{"compound": "Mg3KAs4Cl7", "space_group": "P-3m1", "method": "ML-r²SCAN", "heat of formation [eV/atom]": -1.65}
{"compound": "SnRb2KAt3", "space_group": "P2_1/m", "method": "ML-r2SCAN+rVV10", "heat of formation [eV/atom]": -1.11}
{"compound": "AlCo2Mg2", "space_group": "Immm", "method": "ML-r²SCAN", "heat of formation [eV/atom]": -0.04}
{"compound": "Cu22OTe16", "space_group": "Cm", "method": "ML-r²SCAN", "heat of formation [eV/atom]": -0.09}